Surrogate-model predictions for real and hypothetical materials (not calculations)

With ML-DFT (r2SCAN), we obtain for tetragonal RbVO2Se (P4mm) an electron effective mass of 2.16 m_e.
With ML-r2SCAN+U, we obtain for orthorhombic Ba6Cd7F26 (Immm) an electron effective mass of 0.56 m_e.
Calculations on MgP8N14 (Cmcm) with ML-DFT (r2SCAN) yield an electron effective mass of 0.94 m_e.
Calculations on trigonal Pb2HgO2Br2 (P31c) with ML-r2SCAN+rVV10 yield an electron effective mass of 0.52 m_e.
Calculations on AuNb13O33 (C2/m) with ML-DFT (r2SCAN) yield an electron effective mass of 0.88 m_e.
Calculations on monoclinic Co2OF2 (C2/m) with ML-DFT (r2SCAN) yield an electron effective mass of 2.10 m_e.
Calculations on monoclinic Li6Ce3Tm3Te4Se8 (P2/m) with ML-r2SCAN+rVV10 yield an electron effective mass of 1.39 m_e.
Calculations on triclinic Bi2HF5 (P-1) with ML-DFT (r2SCAN) yield an electron effective mass of 1.46 m_e.
With ML-DFT (r2SCAN), we obtain for monoclinic Cu2Ga2SeO3 (C2) an electron effective mass of 0.232 m_e.
Calculations on RbLaPtO3 (C2/m) with ML-DFT (r2SCAN) yield an electron effective mass of 0.50 m_e.
With ML-r2SCAN+rVV10, we obtain for triclinic K4RbNaAuI5 (P-1) an electron effective mass of 0.97 m_e.
Calculations on triclinic TaVS6 (P-1) with ML-DFT (r2SCAN) yield an electron effective mass of 1.35 m_e.